Formula; Symmetry; Case; Theory; Remark; Transition level above valence band (0/-1) [eV]
gallium antimonide (GaSb); F-43m; antimony-site zinc (Zn_Sb); ML-r2SCAN+rVV10 with HSE06 band edges; further charges may be stable; 0.07